Estimates, from a fitted model

For each compound: ML-estimated thermal conductivity κ [W/(cm K)]; ML-estimated highest optical mode frequency [cm-1]; ML-estimated formation enthalpy [eV per atom]
Ba3Ge0.3Si0.7O5 [P4/ncc] is 0.013 891 -3.1
Ba0.6Sr2Ca0.4Sb2 is 0.010 168 -1.2
CoCl is 0.039 294 -0.71
Li7Te3Fe5Ti3O26 is 0.029 769 -2.1
Cs2Pd3O4 is 0.027 662 -1.0
rhombohedral EuAsS3 [R-3] is 0.014 377 -1.2
SrIn2Ir3O10 is 0.033 693 -1.5
ErSeH is 0.044 862 -1.5